Properties predicted by machine learning for real and hypothetical materials.

Crystal; Symmetry; System; Method; Remark; Result
Bi3Gd3Sb8O24; I-43m; -; ML-r²SCAN; without LO-TO splitting; top zone-centre optical mode 746 cm-1
intermetallic Sc5ZrCo6; Cmmm; -; ML-r²SCAN; -; bulk modulus 106 GPa
francium manganese silver fluoride Fr3MnAg4F25; I4; neutral fluorine vacancy, F-rich conditions; ML-r²SCAN+rVV10; -; E_f 1.02 eV
Co3SbO7; P-1; -; ML-DD-RSH-CAM with spin-orbit coupling; -; predicted electronic band gap 3.40 eV